Estimates, from a fitted model

# ML-estimated linear thermal expansivity [10⁻⁶/K]; ML-estimated bulk modulus [GPa]; ML-estimated melting point [K]
Al4Sn0.1Si0.9C4: 7.1, 178, 2000
MnI: 25.5, 21.9, 1000